Machine-learning estimates, not calculations

At the estimated HSE06 level, a Cu–La defect pair (CuGa–LaGa) in β-gallia (remark: shallow levels aren't counted) shows an E(-/2-) - E_VBM of 2.87 eV.